Surrogate-model predictions

| compound | symmetry | system | functional | remark | result |
|---|---|---|---|---|---|
| beta-silicon nitride | No. 176 | silicon–iron defect pair (Si_{N}–Fe_{i}) | ML-HSE06 | shallow levels aren't counted | (+/0) level's depth below the conduction band minimum 2.88 eV |
| 4H-silicon carbide | No. 186 | arsenic–sodium defect pair (As_{C}–Na_{i}) | ML-HSE06 | shallow levels aren't counted | (2+/0) level's depth below the conduction band minimum 0.17 eV |